Properties predicted by machine learning for possibly hypothetical materials (not simulated directly):

ML-r2SCAN with HSE06 band edges run on tetragonal MgGa2SiN4 in I-42m, lithium substitutional on magnesium (remark: further charges may be stable) finished: charge-state transition level (0/+1) referenced to the VBM = 0.30 eV
ML-r2SCAN with hybrid band edges run on single-layer tungsten diselenide/amorphous Dy0.6Ga0.4O1.5 interface (remark: a learned potential made the glass; this method failed a lab check; 4f levels left out) finished: conduction band discontinuity (insulator relative to the semiconductor) = 1.66 eV
ML-RPBE run on tetragonal Pd5AgTe (104) surface in P4/mmm finished: *OH adsorption energy ΔE from RPBE = 0.83 eV
ML-hybrid DFT (HSE06) run on triclinic K10Cu9Pd6Se10Cl5 in P-1 finished: estimated Eg = 0.91 eV
ML-r2SCAN+rVV10 on a learned potential's paths run on SrLa2O4 in C2/m, Sr migration by the vacancy mechanism, charge: 2, path: the easiest finished: activation barrier for hopping = 0.90 eV
ML-r2SCAN+rVV10 run on melt-quenched amorphous B54H33N13 (2.448 g/cc) (remark: a learned potential made the glass) finished: modulus of elasticity = 360 GPa
ML-DFT (r2SCAN) run on amorphous Si88Sc12 oxide (remark: a learned potential made the glass) finished: estimated bandgap with tail states = 4.73 eV
ML-r2SCAN on a learned potential's paths run on CrGa4 in Pnnm, Ga migration by the vacancy mechanism, path: the easiest finished: activation barrier for hopping = 0.57 eV
ML-r2SCAN+rVV10 run on melt-quenched amorphous Al2O3-P2O5-GeO2 (molar ratio 73.8:13.1:13.1) (remark: a learned potential made the glass) finished: mass density (ρ) = 3.18 g/cm^3
ML-RPBE run on monoclinic Cs2Ta3Ti3Mn4Co6 (11-1) surface in P2/m finished: *OH adsorption energy ΔE from RPBE = -1.42 eV
ML-r2SCAN+rVV10 run on monoclinic CeP2 (010) surface in Cc, from the bulk band edges finished: VBM depth below vacuum = 3.67 eV
ML-r2SCAN+rVV10 with HSE06 band edges run on orthorhombic C5H3NO3S in Pna2_1, aluminum substitutional on carbon (remark: further charges may be stable) finished: charge-state transition level (0/+1) referenced to the VBM = 1.08 eV